ML-r²SCAN gives the trigonal ZrCrAs2(10-12) surface [No. 164] a work function of 4.19 eV.

ML-r²SCAN predicts that ThGeN [P21/m] (remark: without LO-TO splitting) has a highest zone-center phonon frequency of 586 cm⁻¹.